ScGa<sub>4</sub>LuLa<sub>2</sub>O<sub>12</sub> in I4<sub>1</sub>/acd, tetragonal / ML-DFT-HSE06 / predicted energy band gap 5.1 eV
Yb<sub>2</sub>La<sub>2</sub>Te<sub>5</sub> in Pmc2<sub>1</sub>, orthorhombic / ML-DFT-HSE06 / predicted energy band gap 0.8 eV
ordered BaSr<sub>1.5</sub>Ca<sub>0.5</sub>MgHf<sub>2</sub>O<sub>8</sub> in Pm, monoclinic / ML-DFT-HSE06 / predicted energy band gap 5.6 eV
Zr<sub>2</sub>Mg<sub>4</sub>Sc in I4/mmm, tetragonal / ML-DFT-HSE06 / predicted energy band gap 0.0 eV
La<sub>4</sub>GeSe<sub>7</sub> in Cmc2<sub>1</sub>, orthorhombic / ML-HSE06+D3 / predicted energy band gap 1.4 eV
C<sub>11</sub>H<sub>15</sub>CuNb<sub>3</sub>O<sub>5</sub> in P-1, triclinic / ML-DFT-HSE06 / predicted energy band gap 2.8 eV
MnNaTe<sub>2</sub> in R-3m, rhombohedral / ML-DFT-HSE06 / predicted energy band gap 0.0 eV
Ni<sub>4</sub>MgO<sub>8</sub> in R-3m, rhombohedral / ML-DFT-HSE06 / predicted energy band gap 1.8 eV
Ho2SnSe4 in P2/m / ML-DFT-HSE06 (remark: 4f levels left out) / predicted energy band gap 1.6 eV
BaAgNbSe4 in P21/m / ML-DFT-HSE06 / predicted energy band gap 2.1 eV
Al3VO6 in C2/m / ML-DFT-HSE06 / predicted energy band gap 3.2 eV
HfGeO4 in I41/a / ML-DFT-HSE06 / predicted energy band gap 6.2 eV
ThAg<sub>2</sub>O<sub>3</sub> in P6<sub>3</sub>/mmc, hexagonal / ML-DFT-HSE06 / predicted energy band gap 2.8 eV
ordered Hg<sub>0.625</sub>Cd<sub>0.125</sub>Zn<sub>0.25</sub>S in P-42m, tetragonal / ML-DFT-HSE06 / predicted energy band gap 1.2 eV
RhLiNa<sub>2</sub>Cl<sub>6</sub> in R3, rhombohedral / ML-DFT-HSE06 / predicted energy band gap 3.5 eV
Ti<sub>6</sub>Sc<sub>8</sub>Te<sub>24</sub>As<sub>5</sub> in Fmm2, orthorhombic / ML-DFT-HSE06 / predicted energy band gap 0.0 eV
ReLiNaCl<sub>6</sub> in F23, cubic / ML-DFT-HSE06 / predicted energy band gap 3.1 eV
C16H6Cl2Se4 in P21/c / ML-DFT-HSE06 / predicted energy band gap 2.6 eV
C<sub>10</sub>H<sub>12</sub>BrNO<sub>3</sub> in P2<sub>1</sub>, monoclinic / ML-DFT-HSE06 / predicted energy band gap 4.7 eV
KNa3Ca2O4 in R-3m / ML-DFT-HSE06 / predicted energy band gap 4.4 eV
Pt<sub>2</sub>MnRb<sub>2</sub>Se<sub>4</sub> in Fmmm, orthorhombic / ML-DFT-HSE06 / predicted energy band gap 1.2 eV
Cr<sub>2</sub>Ba<sub>2</sub>RbF<sub>11</sub> in I4/mmm, tetragonal / ML-DFT-HSE06 / predicted energy band gap 5.9 eV
Gd2YMg2Si3O11N in I-4 / ML-DFT-HSE06 / predicted energy band gap 4.0 eV
CPb3O4 in Pmmm / ML-DD-r2SCANH with spin-orbit coupling / predicted energy band gap 2.5 eV
NpVI6 in C2/m / ML-DFT-HSE06 / predicted energy band gap 1.5 eV
scandium chloride in R-3, rhombohedral / ML-HSEsol / predicted energy band gap 5.2 eV
GeBi4Se7 in P-3m1 / ML-HSE06+D3 / predicted energy band gap 0.7 eV
Ag2BeGeSe4 in I-4 / ML-GW (G0W0@r2SCAN) / predicted energy band gap 1.8 eV
BiCoCl<sub>6</sub> in C2, monoclinic / ML-DFT-HSE06 / predicted energy band gap 2.0 eV
WLu<sub>2</sub>Ba<sub>3</sub>O<sub>9</sub> in P-3m1, trigonal / ML-DFT-HSE06 / predicted energy band gap 3.9 eV
Mg<sub>4</sub>Ga<sub>3</sub>SiAg<sub>4</sub>Te<sub>12</sub> in P1, triclinic / ML-G0W0 with spin-orbit coupling / predicted energy band gap 1.2 eV
BiInNi<sub>2</sub>Th<sub>2</sub> in I-42d, tetragonal / ML-GW (G0W0@HSE06) / predicted energy band gap 0.4 eV